* Y4Se7 [P-42m, No. 111], Se_Y + Y_Se antisite pair, charge: 0: ML-DFT-r2SCAN energy to exchange two nearby atoms 4.39 eV
* Th8Co3IrTe4 [R-3m, No. 166], Co_Ir + Ir_Co antisite pair, charge: 0: ML-r2SCAN+rVV10 energy to exchange two nearby atoms -0.11 eV
* CH7LiSb9 [C2/c, No. 15], C_Sb + Sb_C antisite pair, charge: 0: ML-r2SCAN+rVV10 energy to exchange two nearby atoms 2.90 eV
* Na5Tb4Si4S16F [I-4, No. 82], Na_Tb + Tb_Na antisite pair, charge: 0: ML-DFT-r2SCAN energy to exchange two nearby atoms 0.99 eV
* Mg2Sb2O7 [Fd-3m], Mg and Sb on each other's sites, charge: 0: ML-DFT-r2SCAN energy to exchange two nearby atoms 3.36 eV
* YNi2B2C [I4/mmm, No. 139], B_Ni + Ni_B antisite pair, charge: 0: ML-DFT-r2SCAN energy to exchange two nearby atoms 2.48 eV
* Ir2Al9 [P2_1/c, No. 14], Al_Ir + Ir_Al antisite pair, charge: 0: ML-DFT-r2SCAN energy to exchange two nearby atoms 2.42 eV
* TcZrO4 [I4_1/a, No. 88], Tc_Zr + Zr_Tc antisite pair, charge: 0: ML-DFT-r2SCAN energy to exchange two nearby atoms 2.09 eV
* Ca2FeO4 [I4/mmm, No. 139], Fe_Ca + Ca_Fe antisite pair, charge: 0: ML-r2SCAN+U energy to exchange two nearby atoms 4.35 eV
* AgZn2BTe4 [I-42m], Ag and Zn on each other's sites, charge: 0: ML-DFT-r2SCAN energy to exchange two nearby atoms 0.25 eV
* LiTlMoO4 [Cm, No. 8], Li_Tl + Tl_Li antisite pair, charge: 0: ML-DFT-r2SCAN energy to exchange two nearby atoms 0.89 eV
* Ag4ZnGe2S7 [Cc, No. 9], Ag_Zn + Zn_Ag antisite pair, charge: 0: ML-DFT-r2SCAN energy to exchange two nearby atoms 0.24 eV
* Zr2RuB6 [Pbam, No. 55], Zr_Ru + Ru_Zr antisite pair, charge: 0: ML-DFT-r2SCAN energy to exchange two nearby atoms 3.30 eV
* Ti9Zn5B3Pd12N3 [Cmcm, No. 63], B_Ti + Ti_B antisite pair, charge: 0: ML-DFT-r2SCAN energy to exchange two nearby atoms 3.26 eV
* NiSn12Ir3Pt17W [I4/mmm, No. 139], Sn_Pt + Pt_Sn antisite pair, charge: 0: ML-DFT-r2SCAN energy to exchange two nearby atoms 1.47 eV
* Pt2In4Sn2B [I4/mmm, No. 139], Pt_In + In_Pt antisite pair, charge: 0: ML-DFT-r2SCAN energy to exchange two nearby atoms 1.95 eV